Machine-learning estimates, not calculations

{"compound": "W(111) (Im-3m)/Pt2Si(100) (I4/mmm) interface", "method": "ML-estimated r2SCAN+rVV10", "work of separation W_sep [J/m²]": 4.3}
{"compound": "Fm-3m LiBr(100) on R-3m Sr3P2O8(01-12)", "method": "ML-estimated r2SCAN+rVV10", "work of separation W_sep [J/m²]": 0.55}
{"compound": "P63/mmc Cr2AlC(0001) on I4/mmm La2BiO2(101)", "method": "ML-estimated r2SCAN+rVV10", "work of separation W_sep [J/m²]": 2.21}
{"compound": "Ba5Ta4O15(0001) (P-3m1)/BaCu2O2(100) (I4_1/amd) interface", "method": "ML-estimated r2SCAN+rVV10", "work of separation W_sep [J/m²]": 1}
{"compound": "NiS(11-20) (R3m)/ZrRu(100) (Pm-3m) interface", "method": "ML-estimated r2SCAN+rVV10", "work of separation W_sep [J/m²]": 3.65}
{"compound": "MoSi2(101) (I4/mmm)/NaScO2(0001) (R-3m) interface", "method": "ML-estimated r2SCAN+rVV10", "remark": "this method failed a lab check: work of separation", "work of separation W_sep [J/m²]": 0.68}
{"compound": "Fm-3m Au(100) on C2/c Ta6S(001)", "method": "ML-estimated r2SCAN+rVV10", "work of separation W_sep [J/m²]": 4.3}
{"compound": "Bi4Ge3O12(110) (I-43d)/Lu2O3(110) (Ia-3) interface", "method": "ML-estimated r2SCAN+rVV10", "work of separation W_sep [J/m²]": 2.06}
{"compound": "V(110) on WB(110) (α-MoB structure)", "method": "ML-estimated r2SCAN+rVV10", "remark": "this method has passed no lab check, and failed one on pairs that react", "work of separation W_sep [J/m²]": 5.35}
{"compound": "Si(100) (Fd-3m)/CaS(100) (Fm-3m) interface", "method": "ML-estimated r2SCAN+rVV10", "work of separation W_sep [J/m²]": 1.1}
{"compound": "Al(111) coating on Ta-terminated TaN(0001) (ε-TaN structure)", "method": "ML-estimated r2SCAN+rVV10", "remark": "this method has passed no lab check, and failed one on pairs that react", "work of separation W_sep [J/m²]": 4.52}
{"compound": "Nb2GaC(0001) (P6_3/mmc)/ZnSnO3(11-20) (R3c) interface", "method": "ML-estimated r2SCAN+rVV10", "remark": "this method failed a lab check: work of separation", "work of separation W_sep [J/m²]": 4.2}
{"compound": "MoP(0001) (P-6m2)/Ti2O(0001) (P-3m1) interface", "method": "ML-estimated r2SCAN+rVV10", "work of separation W_sep [J/m²]": 5.38}
{"compound": "IrO2(110) (P4_2/mnm)/TiAl(110) (P4/mmm) interface", "method": "ML-estimated r2SCAN+rVV10", "work of separation W_sep [J/m²]": 4.72}
{"compound": "Fm-3m Fe3Si(111) on P63/mmc Ta3AlC2(0001)", "method": "ML-estimated r2SCAN+rVV10", "work of separation W_sep [J/m²]": 4.61}
{"compound": "CoAl(110) (Pm-3m)/ZnGeAs2(110) (I-42d) interface", "method": "ML-estimated r2SCAN+rVV10", "remark": "this method failed a lab check: work of separation", "work of separation W_sep [J/m²]": 2.05}